Output of a DFT surrogate for known or invented materials (not simulated directly):

Crystal; Functional; Remark; Electron barrier from the first layer into the second [eV]
Ge/Si0.8125Ge0.1875 on Al0.3125Ga0.6875P(001); ML-HSE06 + SOC; this method failed a lab check; -0.34
GaSb/CdSe0.6875Te0.3125 on InP(001); ML-HSE06 + SOC; this method failed a lab check; -0.76
In₀.₆₂₅Al₀.₁₈₇₅Ga₀.₁₈₇₅P/AlSb₀.₂₅As₀.₇₅ heterojunction (substrate: GaAs(001)); ML-HSE06 + SOC; this method failed a lab check; -0.12
Ge₀.₃₄₃₇₅Si₀.₆₅₆₂₅/Mg₀.₄₃₇₅Zn₀.₅₆₂₅Se heterojunction (substrate: Si₀.₂₅Ge₀.₇₅(110)); ML-HSE06 + SOC; this method failed a lab check; 0.29
Ga₀.₆₂₅In₀.₃₇₅P/In₀.₅₆₂₅Al₀.₄₃₇₅As₀.₉₃₇₅P₀.₀₆₂₅ heterojunction (substrate: InP(001)); ML-HSE06 + SOC; this method failed a lab check; -0.03
In0.625Al0.375As/CdTe on InP(001); ML-HSE06 + SOC; this method failed a lab check; 0.31
ZnTe₀.₈₁₂₅S₀.₁₈₇₅/Hg₀.₁₂₅Zn₀.₆₂₅Cd₀.₂₅S₀.₁₈₇₅Te₀.₈₁₂₅ heterojunction (substrate: Zn₀.₁₂₅Cd₀.₈₇₅Se(001)); ML-HSE06 + SOC; this method failed a lab check; -0.43
In0.75Ga0.25As/Al0.8125Ga0.1875As0.25Sb0.75 on GaAs(001); ML-HSE06 + SOC; this method failed a lab check; 0.61
InAs/Ga₀.₃₇₅Al₀.₆₂₅P heterojunction (substrate: InP(001)); ML-HSE06 + SOC; this method failed a lab check; 0.53
ZnS₀.₂₅Se₀.₆₈₇₅Te₀.₀₆₂₅/Al₀.₁₈₇₅In₀.₈₁₂₅P heterojunction (substrate: GaSb(001)); ML-HSE06 + SOC; this method failed a lab check; 0.04
GaN/In₀.₁₂₅Al₀.₁₂₅Ga₀.₇₅N heterojunction (substrate: AlN(10−10)); ML-HSE06 + SOC; this method failed a lab check; -0.26
In₀.₄₃₇₅Al₀.₁₂₅Ga₀.₄₃₇₅As/Al₀.₂₅Ga₀.₇₅As₀.₇₅Sb₀.₂₅ heterojunction (substrate: InP(110)); ML-HSE06 + SOC; this method failed a lab check; 0.28
In₀.₁₈₇₅Al₀.₈₁₂₅As₀.₁₂₅Sb₀.₈₇₅/AlSb heterojunction (substrate: GaSb(001)); ML-HSE06 + SOC; this method failed a lab check; -0.01
Al₀.₁₂₅In₀.₈₇₅P/Zn₀.₆₈₇₅Hg₀.₃₁₂₅Se heterojunction (substrate: GaAs(001)); ML-HSE06 + SOC; this method failed a lab check; -0.54
In₀.₀₆₂₅Ga₀.₉₃₇₅As₀.₈₁₂₅Sb₀.₁₈₇₅/Ga₀.₈₁₂₅Al₀.₁₈₇₅Sb heterojunction (substrate: In₀.₆₈₇₅Ga₀.₃₁₂₅As(001)); ML-HSE06 + SOC; this method failed a lab check; 0.79
Zn₀.₆₂₅Mg₀.₃₇₅Se₀.₆₈₇₅Te₀.₃₁₂₅/In₀.₅₆₂₅Al₀.₄₃₇₅As₀.₄₃₇₅P₀.₅₆₂₅ heterojunction (substrate: InP(001)); ML-HSE06 + SOC; this method failed a lab check; -0.11
Ga₀.₈₁₂₅Al₀.₁₈₇₅As/GaP₀.₈₇₅As₀.₁₂₅ heterojunction (substrate: GaAs(001)); ML-HSE06 + SOC; this method failed a lab check; -0.05
Ga₀.₀₆₂₅Al₀.₉₃₇₅As/Ga₀.₅Al₀.₅As heterojunction (substrate: GaAs(001)); ML-HSE06 + SOC; this method failed a lab check; 0.24
In₀.₁₂₅Al₀.₅₆₂₅Ga₀.₃₁₂₅N/Al₀.₇₅In₀.₂₅N heterojunction (substrate: ZnO(10−10)); ML-HSE06 + SOC; this method failed a lab check; -0.14
InP0.6875Sb0.3125/InAs on GaSb(001); ML-HSE06 + SOC; this method failed a lab check; -0.40
In₀.₁₈₇₅Ga₀.₈₁₂₅As₀.₄₃₇₅Sb₀.₅₆₂₅/Ga₀.₇₅Al₀.₂₅Sb heterojunction (substrate: InP(001)); ML-HSE06 + SOC; this method failed a lab check; 0.49
In₀.₃₁₂₅Ga₀.₆₈₇₅As₀.₁₈₇₅P₀.₈₁₂₅/GaSb heterojunction (substrate: In₀.₃Ga₀.₇As(001)); ML-HSE06 + SOC; this method failed a lab check; 0.27
Ga₀.₆₈₇₅Al₀.₃₁₂₅As/Ga₀.₇₅In₀.₂₅P heterojunction (substrate: GaAs(001)); ML-HSE06 + SOC; this method failed a lab check; 0.00
GaP₀.₀₆₂₅As₀.₉₃₇₅/In₀.₅Al₀.₁₈₇₅Ga₀.₃₁₂₅P heterojunction (substrate: GaAs(001)); ML-HSE06 + SOC; this method failed a lab check; 0.25